To the reader: each result here is what a machine-learned model estimates the named functional would give, not a calculation or measurement. Some random noise has been added.

[surrogate r2SCAN+rVV10] The relaxed film-substrate work of separation for the interface between Pd(001) and β-silicon nitride-type Si3N4(0001) containing H at 1 monolayer coverage (remark: this method failed its lab check) is 1.6 J/m2.
This section concerns the TiN(001)/PtSi(111) boundary decorated with B at 0.20 monolayer coverage (remark: not checked against measurements), whose work of separation after relaxation in surrogate r²SCAN is 1.3 J/m2.
Surrogate r²SCAN work of separation (relaxed, with the impurity staying on whichever surface gives the lower energy) for Mo(110) bonded to tetragonal zirconia-type HfO2(001) with S at a dose of 1.4e15 cm^-2 in between (remark: not checked against measurements): 0.21 J/m2.
The surrogate r2SCAN+rVV10 interfacial work of separation for Pb(001)/Y2SiO5(001) with B at a dose of 5.5e14 cm^-2 between film and substrate (remark: this method failed a lab check: a work of adhesion's change between two substrates) is about 0.7 J/m2.
According to surrogate r2SCAN+rVV10, the relaxed work of separation (cost per unit area of detaching the film, with the impurity on the more favourable face) for Sn(100) in contact with Al-terminated V2AlC(0001) across an interface containing Cl at 12.2 atoms per nm² (remark: this method has passed no lab check, and failed one on pairs that react) equals about 1.1 J/m2.
In this work, the relaxed work of separation (cost per unit area of detaching the film, with the impurity on the more favourable face) for the Ir(111)/baddeleyite-type HfO2(111) interface with Zr impurities at 1.1e15 cm⁻² (remark: not checked against measurements) at the surrogate r²SCAN level is about 1.8 J/m2.
With surrogate r²SCAN, the relaxed separation energy per unit area for Ni(111) deposited over a sheet density of 1.1e15 Ti atoms per cm² on Y2O3(110) (remark: not checked against measurements) is 2.3 J/m2.
The relaxed separation energy per unit area obtained with surrogate r²SCAN for an overlayer of Sn(100) on CoSi2(111) with a sheet density of 4.9e14 F atoms per cm² at the buried interface (remark: not checked against measurements) is 0.5 J/m2.
With the surrogate r²SCAN functional, the relaxed film-substrate work of separation for an interface holding 6.5 atoms of N per square nanometre between Co(0001) and quartz-type SiO2(0001) (remark: not checked against measurements) works out to 0.03 J/m2.
Entry for an overlayer of Pt3Sn(111) on S-terminated Ti2SC(0001) with 13.9 Mn atoms per square nanometre at the buried interface (remark: this method has passed no lab check, and failed one on pairs that react): surrogate r2SCAN+rVV10 separation energy per unit area (after relaxation, impurity kept on the side that minimizes the energy) = 3.5 J/m2.
In this work, the relaxed separation work (lower of the values for leaving the impurity on the film or on the substrate) for the CuPd(110)/YF3(001) interface after the addition of 9.2 atoms/nm² of Mg (remark: not checked against measurements) at the surrogate r²SCAN level is 0.9 J/m2.
We consider the Cu(111)/Ti-terminated TiB2(0001) boundary decorated with B at a dose of 2.8e14 cm^-2 (remark: not checked against measurements), for which the surrogate r²SCAN work of adhesion (energy per area to part the interface into relaxed surfaces, leaving the impurity where the energy is lower) is 3.7 J/m2.
